# Output of a DFT surrogate for possibly hypothetical materials (not simulated directly)

Al2O3 (R-3c), Mg on Al's site; ML-PBE0 (remark: further charges may be stable); E(0/1−) - E_VBM 1.24 eV
In0.875Ga0.125As/In0.5Ga0.5P on GaP(001); ML-HSE06 + spin-orbit coupling (remark: this method failed a lab check); CBO (second layer − the first layer) 0.73 eV
CrBSi (Fdd2), (110) surface; ML-DFT-PBEsol; surface energy γ 2.57 J m⁻²
AgGaP2S6 (C2), Ga and Ag on each other's sites, charge: 0; ML-r2SCAN+rVV10; formation energy of a pair of neighbouring anti-site defects 0.92 eV